Surrogate-model predictions

| Compound | Method | Work of separation [J/m²] |
|---|---|---|
| Ir (110) [Fm-3m] grown on NiSi2 (111) [Fm-3m] | estimated r2SCAN+rVV10 | 4.43 |
| Sr (10-10) [P63/mmc] grown on ScSb (100) [Fm-3m] | estimated r2SCAN+rVV10 | 1.16 |